# Learned estimates of DFT results

[ML-r2SCAN meta-GGA] a-Ta₂O₅-In₂O₃-Ga₂O₃ (40 mol% In₂O₃ and 14 mol% Ga₂O₃, balance Ta₂O₅) (remark: a learned potential made the glass): dielectric constant κ (static) = 17
[ML-r2SCAN+rVV10] hexagonal vanadium nickel arsenide VNiAs(112̄1) [P6̄2m]: surface formation energy = 1.6 J/m2
[ML-r2SCAN+rVV10] Al(001) on BaWO4(101) (scheelite structure) (remark: this method failed a lab check): reversible work per unit area to separate the interface into two free surfaces = 0.5 J/m2
[ML-r2SCAN+rVV10] monoclinic SnHgAg₂Te₂S₂ [C2]: G = 12 GPa
[ML-r2SCAN+rVV10, quasi-harmonic to first order] orthorhombic cesium cobalt neptunium selenide CsCoNpSe₃ [Cmcm]: mean linear thermal expansion coefficient at 300 K from r2SCAN = 17 ppm/°C
[ML-r2SCAN with hybrid band edges] amorphous Ba₀.₅Nb₀.₅O₁.₂₇N₀.₃₂/1L-MoSe₂ interface (remark: a learned potential made the glass; this method failed a lab check): ΔE_c (Ba₀.₅Nb₀.₅O₁.₂₇N₀.₃₂ relative to MoSe₂) = 2.3 eV
[ML-HSE06 hybrid DFT] monoclinic TaIrYCaO₄N₂ [Pc]: estimated band gap E_g = 1.1 eV
[ML-r2SCAN meta-GGA] tetragonal AgZn₈Ga₅ intermetallic [I4̄]: plasma frequency = 4.8 eV
[ML-RPBE] hexagonal NbAl intermetallic [P6̄m2], (101̄0) slab: RPBE adsorption energy of N = -1.6 eV
[ML-r2SCAN+rVV10] a-Ga₂O₃-MgO-Nb₂O₅ (33.3 mol% MgO and 7.5 mol% Nb₂O₅, balance Ga₂O₃) (remark: a learned potential made the glass): ρ = 4.8 g/cc
[ML-HSE06 hybrid DFT] monoclinic Al₂BeGeN₄ [Pc]: electronic dielectric constant = 4.4
[ML-r2SCAN meta-GGA] cubic magnesium zirconium copper germanide MgZrCuGe [Fd3̄m]: plasma frequency = 4.4 eV